Zn0.3125Cd0.6875S0.6875Te0.3125/Al0.625Ga0.375As0.9375Sb0.0625 heterojunction, (001) orientation, at the in-plane lattice constant of InP by ML-HSE06 + spin-orbit coupling (remark: this method failed a lab check) => valence band lineup (Zn0.3125Cd0.6875S0.6875Te0.3125 measured from Al0.625Ga0.375As0.9375Sb0.0625) -0.48 eV
tetragonal zirconia-type ZrO2(101) with an Al3Sc(111) overlayer by ML-r²SCAN+rVV10 (remark: this method failed a lab check) => interfacial cleavage energy 1.21 J m⁻²
hexagonal KLiWO4 in P6_3/mcm by ML-r2SCAN meta-GGA (remark: without LO-TO splitting) => ω_max(Γ) 976 cm^-1
tetragonal HoOCl in P4/nmm by ML-r2SCAN meta-GGA => static k value 14.7
monoclinic Cu2ZnSiTe2S2 in C2, P on the Si site (P_Si) by ML-r²SCAN with HSE06 band edges (remark: further charges may be stable) => (0/+) CTL above the VBM 0.83 eV
InFeIr2 in Fm-3m, neutral Ir vacancy, Ir-rich by ML-r2SCAN meta-GGA => energy of formation 0.24 eV
trigonal Zr2CdB3 in P-3m1, pair of B_Zr and Zr_B antisite defects, charge: 0 by ML-r2SCAN meta-GGA => formation energy of a pair of neighbouring anti-site defects 6.94 eV
monoclinic Ca8ScGa2 in Cm by ML-r2SCAN meta-GGA => enthalpy of formation -0.13 eV/atom
monoclinic HgZn2S3 in Cc, Li on the Hg site (Li_Hg) by ML-r²SCAN+rVV10 with HSE06 band edges (remark: further charges may be stable) => (0/+) CTL above the VBM 0.07 eV
orthorhombic YMnInO5 in Pnma by ML-r²SCAN+U => bulk modulus B 177 GPa
amorphous Zn57Se29Zr14 oxide by ML-r2SCAN meta-GGA (remark: a learned potential made the glass) => static relative permittivity εr 13.3
tetragonal Tb2MgPd2 in P4/mbm by ML-r2SCAN meta-GGA (remark: 4f levels left out) => estimated VBM–CBM gap 0.00 eV
P-3m1 Pr2O2S(0001) on Fddd TiGe2(001) by ML-r²SCAN+rVV10 (remark: this method failed a lab check) => work of separation (WoS) 1.40 J m⁻²
tetragonal HgBe7Te8 in P-42m, (101)-oriented surface by ML-r2SCAN meta-GGA => ionisation energy 5.45 eV
monoclinic AgTaSiO5 in C2/c by ML-r2SCAN meta-GGA => average electron effective mass 0.98 m0
triclinic NaPH in P1 by ML-HSE06 hybrid DFT => estimated VBM–CBM gap 2.64 eV